Machine-learning estimates for known or invented materials (not first-principles results):

We ran ML-DFT (r2SCAN) on neutral $\mathrm{V_{Ti}}$ in Ti$_6$NiRh (space group I4/mmm) (Ti-rich) and found that its formation energy is 2.04 eV.

When neutral $\mathrm{V_{Sr}}$ in SrAu$_2$ (space group Imma) (Sr-rich) is calculated with ML-DFT (LDA), the formation energy is 3.31 eV.

We ran ML-r2SCAN+rVV10 on neutral $\mathrm{V_{K}}$ in ordered KSb$_{0.25}$As$_{0.75}$ (space group P$\bar{4}$3m) (K-rich) and found that its formation energy is 1.84 eV.

When neutral $\mathrm{V_{N}}$ in Cd$_3$N (space group P6$_3$22) (N-rich) is calculated with ML-DFT (r2SCAN), the formation energy is 0.08 eV.

We ran ML-r2SCANh on a neutral Mg vacancy in Li7Hf8Mg7Bi15 (space group P4/nmm) (Mg-rich) and found that its formation energy is 0.46 eV.

When a neutral Ga vacancy in GaAlTeS (space group P3m1) (Ga-rich) is calculated with ML-DFT (r2SCAN), the formation energy is 2.07 eV.

When a neutral Ga vacancy in CaLaCuGa (space group F-43m) (Ga-rich) is calculated with ML-DFT (r2SCAN), the formation energy is 1.12 eV.

When neutral $\mathrm{V_{O}}$ in Sr$_4$Ir$_3$O$_{10}$ (space group Pmc2$_1$) (O-rich) is calculated with ML-DFT (r2SCAN), the formation energy is 2.92 eV.

We ran ML-DFT (r2SCAN) on neutral $\mathrm{V_{Au}}$ in CaSrAuSi$_3$ (space group Fmmm) (Au-rich) and found that its formation energy is 2.12 eV.

When neutral $\mathrm{V_{Ge}}$ in CaPdGeO$_5$ (space group C2/c) (Ge-rich) is calculated with ML-DFT (r2SCAN), the formation energy is 7.88 eV.

When a neutral C vacancy in HfZr2C3 (space group P-3m1) (C-rich) is calculated with ML-DFT (r2SCAN), the formation energy is 1.02 eV.

When neutral $\mathrm{V_{O}}$ in ordered In$_{1.5}$Al$_{0.5}$O$_3$ (space group R3) (O-rich) is calculated with ML-DFT (r2SCAN), the formation energy is 4.46 eV.

When a neutral O vacancy in Sb4Te2O (space group R-3m) (O-rich) is calculated with ML-r2SCAN+rVV10, the formation energy is 2.60 eV.

We ran ML-DFT (r2SCAN) on a neutral S vacancy in Be2HgS3 (space group Fdd2) (S-rich) and found that its formation energy is 2.15 eV.

When a neutral La vacancy in La3Ag2BiAu7 (space group P4/mmm) (La-rich) is calculated with ML-DFT (r2SCAN), the formation energy is 3.21 eV.

When neutral $\mathrm{V_{Cu}}$ in BaCu$_4$O$_4$ (space group P4/nbm) (Cu-rich) is calculated with ML-r2SCAN+U, the formation energy is 0.84 eV.